Estimates for ideal, clean interfaces

formula, method, remark, work of separation [J/m^2]
Nb5Te4 (110) grown on FePd (001), estimated r²SCAN+rVV10, -, 2.16
cubic ZrO2 (111) grown on SiC2N4 (111), estimated r²SCAN+rVV10, -, 1.32
SiTe2 (10-10) grown on Ag2BaS2 (0001), estimated r²SCAN+rVV10, this method failed a lab check: work of separation, 0.43
Be (0001) grown on FeSn (0001), estimated r²SCAN+rVV10, -, 3.58
Pb2OClF (010) grown on Pb2ZrTiO6 (110) [perovskite (100)], estimated r²SCAN+rVV10, -, 0.61
Nb(110) on YB6(111) (calcium hexaboride structure), estimated r²SCAN+rVV10, "this method has passed no lab check, and failed one on pairs that react", 3.77
SrMg (110) grown on Mo5Si3 (110), estimated r²SCAN+rVV10, -, 2.17
Pm-3m HoTl(110) on P-4m2 AlInAs2(100) [zincblende (110)], estimated r²SCAN+rVV10, this method failed a lab check: work of separation, 1.55
C2/m CuAl(11-2) on F-43m GaSb(110), estimated r²SCAN+rVV10, this method failed a lab check: work of separation, 1.38
Co2MnSi (111) grown on Ni (111), estimated r²SCAN+rVV10, -, 4.12
fcc Co (111) grown on In (110), estimated r²SCAN+rVV10, -, 2.25
Hf3Si2 (100) grown on hexagonal MoTe2 (0001), estimated r²SCAN+rVV10, this method failed a lab check: work of separation, 1.13
Pnma Ni3B(010) on Pnma SrCO3(100), estimated r²SCAN+rVV10, this method failed a lab check: work of separation, 1.19
P63/mmc Lu(0001) on Cmcm VB(010), estimated r²SCAN+rVV10, -, 3.94
tetragonal PbTiO3 (100) grown on SrHfO3 (101), estimated r²SCAN+rVV10, -, 3.07
Al (001) in contact with Ti-terminated Ti2SC (0001), estimated r²SCAN+rVV10, "this method has passed no lab check, and failed one on pairs that react", 3.91